Ga₇Cu₂₄P (Imm2, #44) / ML-r²SCAN / shear modulus: 51 GPa
Ta5Nb2Co6 (R-3m) / ML-r²SCAN / shear modulus: 100 GPa
Ni₂CaGe₃ (I4/mmm, #139) / ML-r²SCAN / shear modulus: 47.0 GPa
U₃RbO₉ (P6/mmm, #191) / ML-r²SCAN / shear modulus: 53 GPa
VTi₂O₄ (P4₃22, #95) / ML-r2SCAN+U+rVV10 / shear modulus: 68 GPa
Mn₂La₂RaO₇ (I4/mmm, #139) / ML-r2SCAN+U / shear modulus: 73 GPa
La7Pd16ZrO32 (P1) / ML-r2SCAN+U / shear modulus: 57 GPa
AgZrMg₂ (P4/mmm, #123) / ML-r²SCAN / shear modulus: 36.4 GPa
K2LiGaAs2 (Cmce) / ML-HSE / shear modulus: 19.9 GPa
Cr₂SrTl₂O₈ (R-3m, #166) / ML-r²SCAN / shear modulus: 12.9 GPa
Hg₂SiO₄ (R-3, #148) / ML-r²SCAN / shear modulus: 17.8 GPa
NbTiHf₄Al₂N₈ (I4/mmm, #139) / ML-r²SCAN / shear modulus: 176 GPa
LuCaON (P4/mmm, #123) / ML-r²SCAN / shear modulus: 121 GPa
AlCaNaB₂₆C₆N₂₀ (P3, #143) / ML-r²SCAN / shear modulus: 76 GPa
Cu₃NbTa₂O₉ (R-3, #148) / ML-r²SCAN / shear modulus: 59 GPa
Mn₄P₃N (P6₃/mmc, #194) / ML-r²SCAN / shear modulus: 77 GPa